ScNi5 in P6_3mc | ML-DFT-r2SCAN | mean linear CTE at 300 K: 11 ppm/K
two-layer Sb2BiS2 | ML-r²SCAN+rVV10 (remark: this method failed a lab check) | separation energy per unit area: 0.37 J m-2
a-Al2O3 with a Ni3Zr overlayer, interfacial oxygen 7 nm⁻² | ML-DFT-r2SCAN (remark: a learned potential made the glass) | unrelaxed work of separation: 2.9 J m-2
a-Zr0.8Si0.11Al0.09O1.96 | ML-r²SCAN+rVV10 (remark: a learned potential made the glass) | formation energy per atom: -3.5 eV/atom
Pd (111)/single-layer α-In2Se3 (tetrahedral In down) contact | ML-r²SCAN+rVV10 with HSE06 band edges (remark: this method failed a lab check) | E_c − E_F at the interface: 0.6 eV
CaSiP2 in I-42d, Ca-on-P antisite | ML-DD-RSH-CAM (remark: further charges may be stable) | acceptor ionization energy (0/−): 1.5 eV
β-Al1.5Ga0.5O3/β-AlIn0.25Ga0.75O3 on β-AlIn0.25Ga0.75O3(−201) | an ML model of a dielectric-dependent hybrid + spin-orbit coupling (remark: this method failed a lab check) | valence-band offset (β-Al1.5Ga0.5O3 minus β-AlIn0.25Ga0.75O3): -0.4 eV
Tb2Er2Se3S3 in C2/m | ML-DFT-r2SCAN (remark: 4f levels left out) | predicted band gap: 1.8 eV
YMgSn4Rh6 in R-3 | ML-DFT-HSE06 | predicted band gap: 0.0 eV
HfScCo3Ge5 in Ibam, (010) facet | ML-DFT-r2SCAN | ΔE_O* (r2SCAN): -1.0 eV
Hf3Tc2Tl in P4/mmm | ML-DFT-r2SCAN | Drude plasma frequency: 3.9 eV
CoAl2S4 in P2_1 | ML-DFT-r2SCAN | average electron effective mass: 11 m_0
ZrNi3 in contact with AlN (10-10) | ML-r²SCAN with HSE06 band edges (remark: this method failed a lab check) | E_c − E_F at the interface: 2.8 eV
In2Cr2O7 in C2/m | ML-DFT-HSE06 | optical permittivity ε_opt: 4.4
NaTaSc2O6 in Pmn2_1, Na self-interstitial | ML-r²SCAN with HSE06 band edges (remark: further charges may be stable) | (+/0) thermodynamic transition level above the valence band edge: 4.9 eV
CaB2O4 in Cc, neutral missing O atom, O-rich | ML-DFT-r2SCAN | formation energy: 6.1 eV
Ba7HfGa3N9 in Pbcn | ML-DFT-r2SCAN | hole effective mass m_p*: 4 m_0
NiSi2 (111)/single-layer α-In2Se3 (tetrahedral In down) contact | ML-r²SCAN+rVV10 | unrelaxed work of separation W_sep: 0.3 J m-2
a-Al0.61P0.39O1.89 | ML-r²SCAN+rVV10 (remark: a learned potential made the glass) | density: 2.7 g/cc
Mg4AgSn in C2/c, (100) facet | ML-DFT (LDA) | WF: 3.8 eV
YHf3TiSe8 in R-3m | ML-DFT-HSE06 | predicted band gap: 0.2 eV
Pd (111)/ZnAl2O4 (001) interface | ML-r²SCAN+rVV10 with HSE06 band edges | E_c − E_F at the interface: 3.2 eV
K3Rb3Mo2H16 in I-42m | ML-DFT-r2SCAN | predicted band gap: 1.9 eV
full-Heusler Co2FeAl (100)/orthorhombic Ag2GeS3 (100) interface | ML-r²SCAN+rVV10 with HSE06 band edges (remark: this method failed a lab check) | E_c − E_F at the interface: 0.7 eV